- P6/mmm LaZn5(11-21) on Pca21 ZrO2(100): ML-r2SCAN+rVV10 with HSE06 band edges (remark: this method failed a lab check) electron barrier 1.03 eV
- a-HfO₂-MgO-ZrO₂ (39 mol% MgO and 21 mol% ZrO₂, balance HfO₂): ML-r2SCAN+rVV10 (remark: a learned potential made the glass) Young's modulus 140 GPa
- lead silver sulfide (PbAg₂S₂) in P3̄m1: ML-DFT (r2SCAN) shear modulus 17.3 GPa
- P63/mmc Ti(10-10) on R-3m BaGeF6(10-10): ML-r2SCAN+rVV10 (remark: this method failed a lab check) work of separation 2.07 J/m²
- InC₄N₂H₄Cl₃ in C2/c: ML-r2SCAN+rVV10 estimated band gap 3.15 eV
- monolayer h-BN on Pt(100): ML-r2SCAN+rVV10 with HSE06 band edges (remark: this method failed a lab check) electron barrier 3.86 eV
- CdBr₂ (0001) [4H polytype] deposited on tetragonal ZrO₂ (101): ML-r2SCAN+rVV10 with HSE06 band edges valence offset (film less substrate) 0.10 eV
- a-Ta₂O₅-B₂O₃-GeO₂ (24.6 mol% GeO₂ and 17.5 mol% B₂O₃, balance Ta₂O₅): ML-DFT (r2SCAN) (remark: a learned potential made the glass) static dielectric constant 13.5